ML-DFT-r2SCAN gives La₃V₂N₆ in I-42d a DOS(EF) (with SOC) of 0.268 per eV per atom.

ML-DFT-r2SCAN predicts that Sr₂La₄In₁₂Ir₃Pt₉ in F-43m has a DOS(EF) (with SOC) of 0.498 per eV per atom.